These calculated values have been blurred a little, so none is exact.

With the approximate DFT-HSE06 functional, the metastable (+2/+1) double donor level below the conduction band for the O<sub>P</sub>–V<sub>P</sub> pair in zinc-blende gallium phosphide (F-43m) (remark: the host may rearrange around O_P–v_P(+2); O_P–v_P can rearrange into a lower defect) works out to 1.93 eV.
The table lists the approximate r2SCAN+rVV10 work of separation for a rhombohedral RbErS<sub>2</sub>(10-14)/cubic PbSe(110) stack as 1.5 J/m2.
In the approximate DFT-HSE06 description of diffusion of the Y<sub>Al</sub>-V<sub>Al</sub> complex in wurtzite aluminum nitride (P6<sub>3</sub>mc, charge state -3), the migration energy in the (0 0 1) plane is about 2.6 eV.
Note on the interface of Ga<sub>0.8125</sub>In<sub>0.1875</sub>As with InP<sub>0.3125</sub>As<sub>0.6875</sub> (substrate: InP(001)): valence-band edge of In<sub>0.1875</sub>Ga<sub>0.8125</sub>As above that of InAs<sub>0.6875</sub>P<sub>0.3125</sub> with approximate HSE06 with spin–orbit coupling is about 0.02 eV.
Within approximate r2SCAN+rVV10 with HSE06 band edges, the hole Schottky barrier for a hexagonal Hf<sub>2</sub>S(0001)/cubic Y<sub>2</sub>O<sub>3</sub>(110) Schottky contact (remark: this method failed a lab check: a barrier's change between two metals on one substrate) comes to 4.3 eV.
In the case of the F<sub>O</sub>–Sr<sub>Zr</sub> pair in monoclinic zirconia (P2<sub>1</sub>/c), the relative energy of the most stable configuration found at 4.81 Å separation (q = -1, closest pair set to zero) from approximate DFT-r2SCAN is 0.5 eV.
For the E(impurity at interface) − E(impurity in bulk Si) of Cu as an interstitial at the interface of Si0.75Ge0.25 on Si(001) (1.69×10¹⁴ per cm²) (remark: the alloy is an ordered stand-in), approximate DFT-HSE06 yields 0.0 eV.
In the approximate DFT-r2SCAN description of Te-doped Rh at 700 K, the Gibbs energy of GB segregation is about -0.76 eV.
The approximate DFT-r2SCAN prediction for the change in the band offsets of GaP relative to Si of substitutional N on the Si site at the GaP/Si(001) interface (incorporated dose: 1.69x10^14 at/cm2) (remark: another sort of site lies lower) is -0.03 eV.
The short answer is that the approximate DFT-HSE06 E<sub>m</sub> along [1 0 0] for diffusion of the Ta<sub>Ti</sub>-V<sub>Ti</sub> complex in anatase titanium dioxide (I4<sub>1</sub>/amd, charge state -3) (remark: The r2SCAN search in 96 sites also met a path whose top is at only about 2.3 eV) is about 3.09 eV.
